Rough figures, taken from calculations and perturbed at random

Within approximate hybrid DFT (HSE06), the F–H complex (F_{O}–H_{i}) in polar orthorhombic HfO2 [Pca21] is found to have a binding energy E_b (positive means attraction) for Fermi level at the host's own trapped hole's level of -0.35 eV.